Estimates for ideal, clean interfaces

C2/c Pd5B2(100) on Im-3m Nb(110) / estimated r²SCAN+rVV10 / ideal work of separation (W$_{sep}$): 3.98 J m⁻²
Pmn21 TaIrTe4(001) on Pm-3m CuAu3(100) / estimated r²SCAN+rVV10 / ideal work of separation (W$_{sep}$): 1.15 J m⁻²
TiTc(100) [Pm$\bar{3}$m]/In(110) [I4/mmm] junction / estimated r²SCAN+rVV10 / ideal work of separation (W$_{sep}$): 3.31 J m⁻²
Co(0001) [P6$_3$/mmc]/ZrO$_2$(001) [P4$_2$/nmc] junction / estimated r²SCAN+rVV10 (remark: this method failed a lab check: work of separation) / ideal work of separation (W$_{sep}$): 1.4 J m⁻²
BaPd(111) [Cmcm]/TaB$_2$(0001) [P6/mmm] junction / estimated r²SCAN+rVV10 / ideal work of separation (W$_{sep}$): 2.41 J m⁻²
I-4 Ni3P(100) on Fm-3m SrS(100) / estimated r²SCAN+rVV10 (remark: this method failed a lab check: work of separation) / ideal work of separation (W$_{sep}$): 1.38 J m⁻²
PtSn(10$\bar{1}$0) [P6$_3$/mmc]/PdTe(10$\bar{1}$0) [P6$_3$/mmc] junction / estimated r²SCAN+rVV10 / ideal work of separation (W$_{sep}$): 1.85 J m⁻²
P63/mmc AuSn(0001) on Pm-3m CuAu3(111) / estimated r²SCAN+rVV10 / ideal work of separation (W$_{sep}$): 1.98 J m⁻²
YPt$_3$(111) [Pm$\bar{3}$m]/SrZnO$_2$(001) [Pnma] junction / estimated r²SCAN+rVV10 (remark: this method failed a lab check: work of separation) / ideal work of separation (W$_{sep}$): 1.82 J m⁻²
Sr$_2$NI(0001) [R$\bar{3}$m]/CaZn$_2$As$_2$(0001) [P$\bar{3}$m1] junction / estimated r²SCAN+rVV10 / ideal work of separation (W$_{sep}$): 0.23 J m⁻²
HoTe(100) [Fm$\bar{3}$m]/YH$_2$(110) [Fm$\bar{3}$m] junction / estimated r²SCAN+rVV10 / ideal work of separation (W$_{sep}$): 1.11 J m⁻²
MoB$_2$(01$\bar{1}$2)–Sr(111) interface / estimated r²SCAN+rVV10 (remark: this method has passed no lab check, and failed one on pairs that react) / separation work: 2.42 J m⁻²